Neural-network predictions (not calculations):

formula & symmetry & method & estimated band gap [eV] \\
\hline
Cu2S5Sr2U & C2/m, no. 12 & ML-r2SCANh & 1.4 \\
Al2MgS2Se2 & Imma, no. 74 & ML-r2SCAN & 2.0 \\